W₂InSe₆ in R3, #146; ML-r2SCAN+rVV10 (remark: without LO-TO splitting); ω_max(Γ) 280 cm⁻¹
ZnS₁₋ₓSeₓ (x = 0.4375)–ZnS heterointerface grown on ZnS(001); ML-HSE06+SOC (remark: this method failed a lab check); VBO (ZnS₀.₅₆₂₅Se₀.₄₃₇₅ − ZnS) 0.48 eV
Ge/In0.375Al0.25Ga0.375As0.5625P0.4375 on GaAs(110); ML-HSE06+SOC (remark: this method failed a lab check); VBO (Ge − In₀.₃₇₅Al₀.₂₅Ga₀.₃₇₅As₀.₅₆₂₅P₀.₄₃₇₅) 0.80 eV
Si₃As₄ in P4̄3m, #215; ML-r²SCAN; G 46.3 GPa
amorphous Ge₀.₃₃Mo₀.₂₈Se₀.₂₃Te₀.₁₆; ML-r2SCAN+rVV10 (remark: a learned potential made the glass); ΔE_f -0.14 eV atom⁻¹
Ba4HoIn2Ir2N in P-3m1; ML-r²SCAN; electron-phonon resistivity at 300 K 81 uOhm cm
gallium vanadate in Cmcm, #63, substitutional Cl on the O site; ML-HSE06 (remark: further charges may be stable); (1+/0) charge transition level above the VBM 2.69 eV
RuLa₃N₄S in R3̄c, #167; ML-r²SCAN; G 53 GPa
Ga₂TaSc₅Si₅ in P2/m, #10, (100) facet; ML-r²SCAN; vacuum work function 4.38 eV
Ag₂CaP₄O₁₂ in P4/nbm, #125; ML-r2SCANh; optical dielectric constant 2.79
NaRb₂SbCl₆ in Fm3̄m, #225, vacant Cl site; ML-HSE06 (remark: further charges may be stable); (1+/0) charge transition level above the VBM 2.30 eV
AgGeNbO5 in C2/c; ML-r²SCAN; ε_∞ (r2SCAN) 4.76